Estimated by a model fitted to DFT

ML-estimated HSE06 gives Be on Si's site next to In on Si's site in silicon a pair binding energy at total charge -2 of 0.43 eV.

ML-predicted HSE06 gives the Nb_Hf-Li_i complex in monoclinic HfO2 a complex binding energy, Nb_Hf(+1) + Li_i(+1) → Nb_Hf–Li_i(+2) of -0.09 eV.

ML-estimated HSE06 gives the nearest-neighbour pair of one Se atom in place of a host P atom and the Na_Ga substitutional defect in zinc-blende GaP [F-43m] a stabilization energy of the pair in Na_Ga(-2) + Se_P(+1) → Na_Ga–Se_P(-1) of 1.15 eV.

ML-estimated HSE06 predicts that carbon at a nitrogen site paired with a hafnium atom occupying a gallium site in wurtzite GaN [P63mc] has a neutral-state association energy of 2.91 eV.

ML-estimated HSE06 predicts that the first-neighbour pair formed by Ca substituting for Ga and substitutional Si on the Ga site in β-Ga2O3 has a neutral complex dissociation energy of 3.98 eV.

ML-HSE06 gives Na on Ga's site next to Zn on Ga's site in zinc-blende GaAs a defect-pair binding energy for Na_Ga(-2) + Zn_Ga(-1) → Na_Ga–Zn_Ga(-3) of -0.59 eV.

ML-HSE06 predicts that one Cl atom in an interstitial position and interstitial H on neighbouring sites in germanium has a pair binding energy (Cl_i(+1) + H_i(-1) → Cl_i–H_i(0)) of 1.39 eV.

surrogate HSE06 gives Ge on Mo's site next to Zr on Mo's site in 2H-MoS2 [P63/mmc] a binding energy (positive if they attract) (Ge_Mo(0) + Zr_Mo(-2) → Ge_Mo–Zr_Mo(-2)) of 0.12 eV.